compound; space group; system; method; remark; result
NbRh/β-Ga2O3(-201) Schottky junction; -; -; ML-r2SCAN with HSE06 band edges; this method failed a lab check; n-type Schottky barrier -0.05 eV
face-centered cubic Ag; -; dilute Hf impurity; ML-r²SCAN; -; solution enthalpy referenced to the pure solute element 0.55 eV
TiFeRuSi; F-43m; Ga on Si's site; ML-HSE; further charges may be stable; (0/-1) thermodynamic transition level above the valence band edge 0.00 eV
CaGa4S7; Pmn2_1, no. 31; S_Ga; ML-HSE; further charges may be stable; (0/-1) thermodynamic transition level above the valence band edge 1.46 eV